Estimates for ideal, clean interfaces

Task: estimate the ML-estimated r2SCAN+rVV10 result for the Pm(0001)/Co2Al9(101) interface.
Answer: W_sep 3.01 J/m²

Task: estimate the ML-estimated r2SCAN+rVV10 result for Fm-3m ThSe(100) on I4/mmm Sr2TiO4(001) (remark: this method failed a lab check: work of separation).
Answer: W_sep 0.91 J/m²

Q: What does ML-estimated r2SCAN+rVV10 give for the BiGaO3(100)/t-ZrO2(001) interface?
A: The W_sep is 1.75 J/m².

Q: What does ML-estimated r2SCAN+rVV10 give for the TlAgTe(101)/HfO2(011) [Pbca] interface?
A: The W_sep is 0.91 J/m².

Q: What does ML-estimated r2SCAN+rVV10 give for the YPd3(110)/Hf5Ge3(10-10) interface?
A: The W_sep is 4.26 J/m².

Task: estimate the ML-estimated r2SCAN+rVV10 result for Cmcm NbB(001) on P4/nmm NaMgAs(001) (remark: this method failed a lab check: work of separation).
Answer: W_sep 1.37 J/m²

Q: What does ML-estimated r2SCAN+rVV10 give for the hexagonal CdSe(10-10)/Cs2PtCl6(100) interface?
A: The W_sep is 0.19 J/m².

Q: What does ML-estimated r2SCAN+rVV10 give for the Pt(111)/FeBO3(0001) interface (remark: this method failed a lab check: work of separation)?
A: The W_sep is 1.05 J/m².